Task: estimate the ML-r2SCAN meta-GGA result for La$_4$Ni$_9$Rh$_{36}$O$_3$ in Pm, no. 6.
Answer: R(633 nm) 69.1 %

Task: estimate the ML-r2SCAN meta-GGA result for AgCrO4 in Pnma.
Answer: longitudinal wave speed c$_L$ 3.65 km/s